Surrogate-model predictions for known or invented materials (not simulated directly).

formula, method, remark, n-type barrier height [eV]
1L HfSe2 contacted by Pt(111), ML-r2SCAN+rVV10 with HSE06 band edges, this method failed a lab check, 0.49